Learned estimates of DFT results (not first-principles results)

crystal & space group & case & method & remark & result \\
\hline
Dy2O3 & Pccn & (010) surface, from the bulk band edges & ML-HSE06 & 4f levels left out & E$_{vac}$ − E$_{VBM}$ 5.81 eV \\
ZrTl7Sn7Bi7Se23 & P-1 & - & ML-HSE06 & - & predicted band gap E$_g$ 0.90 eV \\
intermetallic LiCo$_2$Rh(0001) surface & P$\bar{3}$m1 & - & ML-r2SCAN & - & specific surface energy 0.75 J/m^2 \\
single-layer TiS$_3$ contacted by NbS$_2$ & - & - & ML-r2SCAN+rVV10 & - & work per unit area to rigidly separate the interface 0.31 J/m^2 \\
C12H12K2O4Se4 & P21/c & - & ML-HSE06 & - & predicted band gap E$_g$ 2.14 eV \\
potassium silver aluminum fluoride K$_2$AgAl$_3$F$_{12}$ & R$\bar{3}$m & - & ML-r2SCAN & - & hole mass 33 m₀ \\
AuGa$_2$ on a diamond(001) substrate & - & - & ML-r2SCAN with HSE06 band edges & this method failed a lab check & electron Schottky barrier 4.64 eV \\
Fm-3m Co2FeAl(100) on Pa-3 RuS2(100) & - & - & ML-r2SCAN+rVV10 with HSE06 band edges & this method failed a lab check & electron Schottky barrier 0.15 eV \\